A fitted model's guesses for real and hypothetical materials (not calculations):

formula; space group; method; maximum local spin magnetic moment μ_spin within a sphere [Bohr magnetons]
Sr2CaNiO6; P21/c; ML-r²SCAN; 0.91
SrNiSn2; R-3m; ML-r²SCAN; 0.40
Mg3Co2Ga3; R-3m; ML-r²SCAN; 1.08
Ca2MgCo6Sb6; P-1, triclinic; ML-r²SCAN+rVV10; 1.15
Br3CrF8; C222, orthorhombic; ML-r²SCAN+U; 2.15
Gd2Co7CuN4; P4/nmm; ML-r²SCAN; 6.93
Y3Co7Ge2; R-3m; ML-r²SCAN; 1.75
GaFePdS4; P-6m2; ML-r²SCAN; 3.13